| crystal | symmetry | method | G [GPa] |
|---|---|---|---|
| Sr<sub>3</sub>LaP<sub>2</sub>N | Immm, #71 | ML-r2SCAN | 33.8 |
| TiNiP<sub>2</sub> | Pnma, #62 | ML-r2SCAN | 96 |
| Sc2Al3N4 | R-3 | ML-r²SCAN+rVV10 | 130 |
| Zr<sub>3</sub>TaWN<sub>3</sub> | P4/nmm, #129 | ML-r2SCAN | 149 |
| PbInSeI | Pmmn, #59 | ML-r²SCAN+rVV10 | 13.0 |
| ScZrAuIn | P4mm | ML-r2SCAN | 39.0 |
| MnCuVO(PO<sub>4</sub>)<sub>2</sub> | Pnma, #62 | ML-r²SCAN+U | 42.6 |
| BaCaH<sub>4</sub> | Cmc2<sub>1</sub>, #36 | ML-r2SCAN | 19.6 |